Values estimated by a neural network for known or invented materials (not calculations):

ML-r²SCAN run on tetragonal Au₄Ga₁₆Ni₃ (P4/mmm) finished: ρ_calc = 8.92 g cm⁻³
ML-r2SCAN+rVV10 run on hexagonal SSc₅Te₃ (P6₃/mcm) finished: ρ_calc = 5.43 g cm⁻³